# Learned estimates of DFT results for materials that may not exist (not calculations)

Q: What does ML-r2SCAN with HSE06's shift give for amorphous Zn51Sb19Se18Te12 (remark: a learned potential made the glass; this method failed a lab check)?
A: The predicted Tauc optical gap is 1.14 eV.

Task: estimate the ML-DFT (PBEsol) result for a (011)-oriented BP₃O₆N₂ surface (P1).
Answer: surface energy σ 1.03 J/m^2

Q: What does ML-r2SCAN, quasi-harmonic to first order give for Sc₇Y₂Si₃C₂₄ (Fm3̄m)?
A: The r²SCAN orientation-averaged coefficient of linear thermal expansion at 300 K is 7.0 ×10⁻⁶ K⁻¹.

Task: estimate the ML-r2SCAN+rVV10 result for amorphous aluminum silicon strontium oxide (Si/(Al+Si+Sr) = 0.24, Sr/(Al+Si+Sr) = 0.07) (remark: a learned potential made the glass).
Answer: mass per unit volume 3.02 g/cm³

Q: What does ML-HSE06 hybrid DFT give for a (001)-oriented Sr₃AsP surface (P2₁/c) (from the bulk band edges)?
A: The E_vac − E_VBM is 3.01 eV.

Task: estimate the ML model of a dielectric-dependent hybrid+SOC result for the junction between AgSbO₃ and BiGaO₃ (substrate: PrScO₃(001)) (remark: this method failed a lab check).
Answer: conduction band offset of the second layer with respect to the first layer 2.23 eV

Task: estimate the ML-r2SCAN, quasi-harmonic to first order result for Li9Al3O2 (P-3m1).
Answer: r²SCAN orientation-averaged coefficient of linear thermal expansion at 300 K 27.3 ×10⁻⁶ K⁻¹

Q: What does an ML model of a dielectric-dependent hybrid+SOC give for β-In0.25Ga1.75O3/β-Al0.75In0.5Ga0.75O3 on β-Al1.25In0.25Ga0.5O3(010) (remark: this method failed a lab check)?
A: The conduction band offset of the second layer with respect to the first layer is 0.18 eV.

Q: What does ML-r2SCAN meta-GGA give for Sn₄PtIrCa₂ (I4₁/amd)?
A: The compression modulus is 81 GPa.

Q: What does ML-r2SCAN meta-GGA give for Ni2C (Pnnm)?
A: The direction-averaged coefficient of linear thermal expansion (CLTE) at 300 K is 9.1 ×10⁻⁶ K⁻¹.

Task: estimate the ML-r2SCAN+rVV10 with HSE06 band edges result for a film of cubic AlSb(110) on CsCl-type TlCl(110).
Answer: valence band offset of the film with respect to the substrate 2.14 eV

Task: estimate the ML-HSE06+SOC result for the junction between InP₀.₅₆₂₅As₀.₄₃₇₅ and GaSb₀.₅As₀.₅ (substrate: InAs(110)) (remark: this method failed a lab check).
Answer: conduction band offset of the second layer with respect to the first layer 0.13 eV

Q: What does ML-r2SCAN+rVV10 with HSE06 band edges give for N on S's site in Nb2S9 (P-1) (remark: further charges may be stable)?
A: The trap level E_t − E_v (0/-1) is 0.93 eV.

Q: What does ML-r2SCAN+rVV10 give for a (102)-oriented NiHgMg₂Se₄ surface (I4̄2m)?
A: The surface energy σ is 0.56 J/m^2.

Task: estimate the ML-r2SCAN meta-GGA result for a (312̄)-oriented CaK₃HP₂O₈ surface (C2/m) (from the bulk band edges).
Answer: E_vac − E_VBM 5.71 eV

Q: What does ML-r2SCAN meta-GGA give for a (011̄2)-oriented ordered In₂.₅Al₀.₅O₂ surface (P3̄m1)?
A: The work function Φ is 3.94 eV.

Task: estimate the ML-HSE06 hybrid DFT result for CsNbBAsO6 (Pna21).
Answer: predicted energy band gap 4.39 eV

Q: What does ML-r2SCAN+rVV10 with HSE06 band edges give for α-W(110) deposited on trigonal Ge₂Sb₂Te₅(0001) (remark: this method failed a lab check)?
A: The n-SBH is 0.03 eV.

Q: What does ML-r2SCAN+rVV10 give for the C40-type NbSi₂(112̄1)–Pd(111) interface (remark: this method failed a lab check)?
A: The interfacial work of separation is 4.44 J/m^2.

Task: estimate the ML-r2SCAN+rVV10 with HSE06 band edges result for monolayer GeSe on Ag(111) (remark: this method failed a lab check).
Answer: n-SBH 0.84 eV

Q: What does ML-r2SCAN+rVV10 with HSE06 band edges give for S_Cl in Bi₂AgSe₃Cl (P2₁/m) (in the growth environment that most promotes this defect) (remark: further charges may be stable)?
A: The formation energy with the Fermi level at midgap is 0.39 eV.

Task: estimate the ML-r2SCAN, quasi-harmonic to first order result for Pb₃MnCa₅ (P6₃/mcm).
Answer: r²SCAN orientation-averaged coefficient of linear thermal expansion at 300 K 18.9 ×10⁻⁶ K⁻¹

Task: estimate the ML-r2SCAN+rVV10 result for Cu₃GeH (Pm3̄m).
Answer: enthalpy of formation 0.17 eV/atom

Q: What does ML-HSE06+SOC give for the junction between Ga₀.₉₃₇₅In₀.₀₆₂₅N and Al₀.₉₃₇₅In₀.₀₆₂₅N (substrate: AlN(0001)) (remark: this method failed a lab check)?
A: The valence band offset of the first layer with respect to the second layer is 0.84 eV.